Estimates, from a fitted model

Columns: ML-estimated compressional wave velocity [km s⁻¹]; ML-estimated heat conductivity [W/(cm K)]
Cd5Sn0.12B2Sb0.88, 3.72, 0.12
Na0.97Ca0.03Al0.968Mg0.032Si2O6, 8.7, 0.058